1. MgGa$_{2}$Se$_{4}$ (I-42m, No. 121), 300 K: ML-r2SCAN thermal diffusivity due to phonons 7 mm²/s
2. RaTa$_{2}$O$_{4}$ (I4$_{1}$/a, No. 88), 300 K: ML-r2SCAN thermal diffusivity due to phonons 3.4 mm²/s
3. melilite Sr$_{2}$CoSi$_{2}$O$_{7}$, 300 K: ML-r2SCAN+U thermal diffusivity due to phonons 1.0 mm²/s
4. C$_{22}$H$_{18}$N$_{2}$O$_{4}$ (P-1, No. 2), 300 K: ML-r2SCAN thermal diffusivity due to phonons 1.4 mm²/s
5. ZrZn$_{4}$Te$_{3}$Se$_{3}$S (Pc, No. 7), 300 K: ML-r2SCAN+rVV10 thermal diffusivity due to phonons 1.8 mm²/s
6. ordered GaSb$_{0.25}$As$_{0.75}$ (P-43m, No. 215), 300 K: ML-r2SCAN+rVV10 thermal diffusivity due to phonons 18 mm²/s
7. HoCr(SmO$_{3}$)$_{2}$ (R-3, No. 148), 300 K: ML-r2SCAN+U thermal diffusivity due to phonons 1.0 mm²/s
8. RaSr$_{2}$Y$_{6}$O$_{12}$ (P-6, No. 174), 300 K: ML-r2SCAN thermal diffusivity due to phonons 1.5 mm²/s